Learned estimates of DFT results for possibly hypothetical materials (not simulated directly).

[an ML model of the study of a defect (r²SCAN, against HSE06's band edges, with one trapped carrier's self-interaction removed)] ordered Ga0.75Al0.25N (Pm), Mg replacing Al (remark: further charges may be stable): formation energy of the defect with the Fermi level at mid-gap, under growth conditions that favour it = 0.7 eV
[ML-r²SCAN with HSE06 band edges] CuNb3O8 (P2_1/c), N replacing O, in the growth regime where the defect forms most readily (remark: further charges may be stable): defect formation energy at mid-gap = 2.9 eV
[ML-r²SCAN with HSE06 band edges] Mg3SeS2 (Immm), N replacing S, in the growth regime where the defect forms most readily (remark: further charges may be stable): defect formation energy at mid-gap = 1.1 eV
[ML-r²SCAN with HSE06 band edges] AlSc3Se6 (P2_1/m), Mg replacing Sc, in the growth regime where the defect forms most readily (remark: further charges may be stable): defect formation energy at mid-gap = 0.0 eV
[ML-r²SCAN+rVV10 with HSE06 band edges] MgCa4Te5 (R3m), Ga on Mg's site, in the growth that favours it most (remark: further charges may be stable): defect formation energy at mid-gap = 0.8 eV
[ML-r²SCAN with HSE06 band edges] BeCaTeO (P4/nmm), Ca vacancy, in the growth regime where the defect forms most readily (remark: further charges may be stable): defect formation energy at mid-gap = 0.4 eV
[ML-r²SCAN with HSE06 band edges] indium monoxide (InO) (I4/mmm), F replacing O, in the growth regime where the defect forms most readily (remark: further charges may be stable): defect formation energy at mid-gap = -0.5 eV
[ML-r²SCAN with HSE06 band edges] NaGdGa4S8 (Fddd), S vacancy, in the growth regime where the defect forms most readily (remark: further charges may be stable): defect formation energy at mid-gap = 1.7 eV
[an ML model of the study of a defect (r²SCAN+rVV10, against HSE06's band edges)] Ga7Te10 (R32), Sb replacing Te (remark: further charges may be stable): formation energy of the defect with the Fermi level at mid-gap, under growth conditions that favour it = 0.6 eV
[ML-r²SCAN with HSE06 band edges] ordered Ga0.25Sc0.75N (P-43m), Sc vacancy, in the growth regime where the defect forms most readily (remark: further charges may be stable): defect formation energy at mid-gap = 6.1 eV
[ML-r²SCAN with HSE06 band edges] NiInPaS3 (Cmcm), V on In's site, in the growth that favours it most (remark: further charges may be stable): defect formation energy at mid-gap = 1.4 eV
[ML-r²SCAN+rVV10 with HSE06 band edges] Ba2ZnAs2 (Cmc2_1), native Ba interstitial, in the growth regime where the defect forms most readily (remark: further charges may be stable): defect formation energy at mid-gap = 2.2 eV
[ML-r²SCAN with HSE06 band edges] AgGaS2 (Pna21), interstitial Ag, in the growth that favours it most (remark: further charges may be stable): defect formation energy at mid-gap = 1.1 eV
[ML-r²SCAN with HSE06 band edges] Zn2HfO4 (R-3m), O vacancy, in the growth regime where the defect forms most readily (remark: further charges may be stable): defect formation energy at mid-gap = 0.6 eV
[ML-r²SCAN with HSE06 band edges] sodium metaphosphate (NaPO3) (P-1), N replacing O, in the growth regime where the defect forms most readily (remark: further charges may be stable): defect formation energy at mid-gap = 1.0 eV
[ML-r²SCAN with HSE06 band edges] InGa3O6 (P-1), Cl on O's site, in the growth that favours it most (remark: further charges may be stable): defect formation energy at mid-gap = 0.2 eV
[ML-r²SCAN+rVV10 with HSE06 band edges] FeSc2S4 (P1), Fe on the Sc site, in the growth regime where the defect forms most readily (remark: further charges may be stable): defect formation energy at mid-gap = 0.4 eV
[ML-r²SCAN with HSE06 band edges] GeS (P42/m), Nd on Ge's site, in the growth that favours it most (remark: further charges may be stable): defect formation energy at mid-gap = 1.8 eV
[ML-r²SCAN with HSE06 band edges] Y3LiGeSe7 (P6_3), N replacing Se, in the growth regime where the defect forms most readily (remark: further charges may be stable): defect formation energy at mid-gap = 2.2 eV
[ML-r²SCAN with HSE06 band edges] La2BeO4 (P-6m2), O vacancy, in the growth regime where the defect forms most readily (remark: further charges may be stable): defect formation energy at mid-gap = -1.9 eV
[an ML model of the study of a defect (r²SCAN, against HSE06's band edges)] Ba2Y2O5 (C2/m), interstitial H atom (remark: further charges may be stable): formation energy of the defect with the Fermi level at mid-gap, under growth conditions that favour it = 0.5 eV
[ML-r²SCAN+rVV10 with HSE06 band edges] RhIr3Sb4Se4 (R3), Rh on the Sb site, in the growth regime where the defect forms most readily (remark: further charges may be stable): defect formation energy at mid-gap = 2.3 eV
[ML-r²SCAN with HSE06 band edges] Ba2AgF8 (Immm), Ag vacancy, in the growth regime where the defect forms most readily (remark: further charges may be stable): defect formation energy at mid-gap = 3.6 eV
[ML-r²SCAN+rVV10 with HSE06 band edges] lead(II) oxide (PbO) (Pbcm), S replacing O, in the growth regime where the defect forms most readily (remark: further charges may be stable): defect formation energy at mid-gap = 1.0 eV